Surrogate-model predictions for materials that may not exist (not first-principles results).

We ran ML-r²SCAN + spin-orbit coupling on C2H6P2S6 [P21/c] and found that its conduction band spin-splitting energy is 0.0 meV.

When tetragonal Ag2NiNbS4 [P-42m, #111] is calculated with ML-r²SCAN shifted to the HSE06 gap, the direct-transition absorption onset at α = 10 × 10⁴ cm⁻¹ is 2.32 eV.

When Gd2Mg3TiW3O17 [C2/c] is calculated with ML-r²SCAN shifted to the HSE06 gap, the n(0) is 2.11.

When triclinic Eu2VO4(CO3) [P-1, #2] is calculated with ML-r²SCAN, the real part of the dielectric constant at a wavelength of 633 nm is 3.8.

We ran ML-r²SCAN+U shifted to the HSE06 gap on orthorhombic Sb2O3(OH) [Pmc2_1, #26] and found that its direct-transition absorption onset at α = 1 × 10⁴ cm⁻¹ is 3.81 eV.

When rhombohedral Sc4Te [R-3m, #166] is calculated with ML-r²SCAN, the Pugh's ratio B/G is 1.77.

We ran ML-r²SCAN+U+rVV10 on rhombohedral Mn2PN3F24 [R3, #146] and found that its density-of-states mass md* for holes is 23.2 m_0.

We ran ML-r²SCAN+U on orthorhombic MnSi2B2O8 [Pnma, #62] and found that its energy of the lowest non-ferromagnetic order relative to the ferromagnetic state is -2 meV per magnetic atom.

When tetragonal CrRh4Zn3 [P4/mmm, #123] is calculated with ML-r²SCAN, the real part of the dielectric constant at a wavelength of 633 nm is 0.6.

We ran ML-HSE on tetragonal CeNCl [P4/nmm, #129] and found that its electronic polarizability volume is 8.5 Å³ per formula unit.

We ran ML-r²SCAN + spin-orbit coupling on cubic Rb2PbCl6 (rubidium hexachloroplumbate) [Fm-3m, #225] and found that its linear-in-k valence-band spin-splitting parameter is 0.0000 eV Å.

We ran ML-r²SCAN+U+rVV10 on CaZn4O8 [R-3m] and found that its estimated smallest valence-to-conduction band separation at the same k-point is 1.35 eV.